Surrogate-model predictions

{"formula": "TiSi (001) [Pnma]/SrTl (110) [Pm-3m]", "xc": "ML-estimated r2SCAN+rVV10", "W_sep [J/m2]": 1.56}
{"formula": "P63/mmc V2AlC(0001) on Fd-3m Mg2GeO4(111)", "xc": "ML-estimated r2SCAN+rVV10", "remark": "this method failed a lab check: work of separation", "W_sep [J/m2]": 3.85}
{"formula": "In (110) [I4/mmm]/MoGe2 (001) [Pnma]", "xc": "ML-estimated r2SCAN+rVV10", "W_sep [J/m2]": 2.49}
{"formula": "P-3m1 MgCl2(0001) on Cmcm Al2TiO5(010)", "xc": "ML-estimated r2SCAN+rVV10", "W_sep [J/m2]": 0.25}
{"formula": "MnIr (112) [P4/mmm]/Ir3Si (110) [I4/mcm]", "xc": "ML-estimated r2SCAN+rVV10", "W_sep [J/m2]": 4.96}
{"formula": "Ru (0001) [P63/mmc]/Nb (100) [Im-3m]", "xc": "ML-estimated r2SCAN+rVV10", "W_sep [J/m2]": 5.05}
{"formula": "RuAl (111) [Pm-3m]/LaNi2 (100) [Fd-3m]", "xc": "ML-estimated r2SCAN+rVV10", "W_sep [J/m2]": 3.94}
{"formula": "Mo2C (101) [Pbcn]/TaN (10-10) [P-62m]", "xc": "ML-estimated r2SCAN+rVV10", "W_sep [J/m2]": 4.86}